Estimates, from a fitted model

# ML-estimated C_12 [GPa]; ML-estimated bulk modulus [GPa]; ML-estimated Young's modulus [GPa]; ML-estimated total thermal conductivity [W m⁻¹ K⁻¹]; ML-estimated hardness [GPa]
CuAlNi is 138 144 152 74 3.59
Au0.9Nb0.1 is 135 162 85 32 2.01
AgI₀.₉Cl₀.₁ is 23.8 26.6 16.5 0.18 0.308
Na₂AgRhBr₆ is 19.2 21.9 19.6 0.45 0.78
Zn₀.₂₅Ni₀.₇₅F₂ is 98 111 117 4.6 3.37
nickel sesquioxide is 127 177 194 9 12.4
TlAlS₂ is 22.2 33.2 40.5 1.1 1.16
W₀.₉₆Pd₀.₀₄ is 220 314 364 52 6.0
HRuO₂ is 157 186 182 20 10.4
MoNb₁.₈Te₀.₂ is 149 202 194 27 5.3
Fe₂Ir is 163 199 222 42 3.91
IrAu is 213 250 204 51 1.89
Ti0.99Ni1.01 is 137 140 90 21 2.90
Ni₀.₉Co₀.₁O₂Na₂ is 46.0 65 83 3.8 3.28
CaZn(CO₃)₂ is 85 98 112 3.1 4.13
SiPt₃ is 200 242 183 5.4 4.59
Rb₃N is 7.3 10.1 8.9 1.3 0.59
RbSi3 is 21.8 32.2 48.2 3.9 3.42
InGe₃N₅ is 117 161 221 20 13.4
CaCsS2F11 is 5.9 11.5 15.6 0.9 1.24
Al₀.₈Os₀.₇Co₅.₆₂W₀.₈₈ is 176 246 320 18 6.2
CuSb₂F₈ is 20.6 26.2 37.2 0.9 2.47
SiAu₃ is 124 135 72 29 3.00
ZrZn₂O₄ is 127 160 168 4.2 8.6
Dy₂Ti₂S₇ is 53 87 101 0.9 3.41
Fe₃.₂₁Pd₄.₇₉ is 115 179 176 59 2.90
Nd₃.₃₁Mg₁.₆₉Co is 27.8 42.7 43.5 0.8 1.93